# Learned estimates of DFT results for possibly hypothetical materials

According to ML-r2SCAN+rVV10, trigonal BiPO4(10-10) covered by cubic SrO(100) (remark: this method failed a lab check) has an ideal work of separation of 0.75 J/m2.

According to ML-r2SCAN+rVV10, Fm-3m SrCl2(111) on Pm-3m KZnF3(100) (remark: this method failed a lab check) has an ideal work of separation of 0.47 J/m2.

According to ML-r2SCAN+rVV10, monoclinic LaVO4(010) covered by cubic TmNiSb(100), coincidence cell 2 (remark: this method failed a lab check) has an ideal work of separation of 1.10 J/m2.

According to ML-r2SCAN+rVV10, cubic C(110) covered by hexagonal CuS(0001) (remark: this method failed a lab check) has an ideal work of separation of 1.80 J/m2.

According to ML-r2SCAN+rVV10, orthorhombic Au2O3(100) covered by cubic YSb(100) (remark: this method failed a lab check) has an ideal work of separation of 3.41 J/m2.

At the ML-r2SCAN+rVV10 level, Ia-3 La2O3(110) on Imma Ca3GeO(121) (remark: this method failed a lab check) shows an ideal work of separation of 1.36 J/m2.

According to ML-r2SCAN+rVV10, rhombohedral TeO3(0001) covered by rhombohedral Bi2Te2S(0001), coincidence cell 2 (remark: this method failed a lab check) has an ideal work of separation of 1.25 J/m2.

According to ML-r2SCAN+rVV10, W(110) (Im-3m) covered by orthorhombic BiCuS2(001) (remark: this method failed a lab check) has an ideal work of separation of 2.81 J/m2.